At the ML model of a dielectric-dependent hybrid + spin-orbit coupling level, the interface of Sr$_{0.5}$Ca$_{0.5}$Zr$_{0.5}$Ti$_{0.5}$O$_3$ with LaAl$_{0.75}$Sc$_{0.25}$O$_3$, coherently strained to (001)-oriented SrTiO$_3$ (remark: this method failed a lab check) shows a hole barrier from the first layer into the second layer of -0.18 eV. At the ML model of a dielectric-dependent hybrid + spin-orbit coupling level, the interface of AgTaO$_3$ with PbTiO$_3$, coherently strained to (001)-oriented PbTi$_{0.5}$Ge$_{0.5}$O$_3$ (remark: this method failed a lab check) shows a hole barrier from the first layer into the second layer of -0.51 eV. According to an ML model of a dielectric-dependent hybrid + spin-orbit coupling, the interface of K$_{0.5}$Ag$_{0.5}$Ta$_{0.75}$Nb$_{0.25}$O$_3$ with Y$_{0.5}$Bi$_{0.5}$Ga$_{0.75}$Lu$_{0.25}$O$_3$, coherently strained to (001)-oriented PbZr$_{0.75}$Sn$_{0.25}$O$_3$ (remark: this method failed a lab check) has a hole barrier from the first layer into the second layer of -0.41 eV. According to an ML model of a dielectric-dependent hybrid + spin-orbit coupling, the interface of BaHf$_{0.75}$Ti$_{0.25}$O$_3$ with PbSnO$_3$, coherently strained to (001)-oriented LaIn$_{0.5}$Lu$_{0.5}$O$_3$ (remark: this method failed a lab check) has a hole barrier from the first layer into the second layer of -0.56 eV.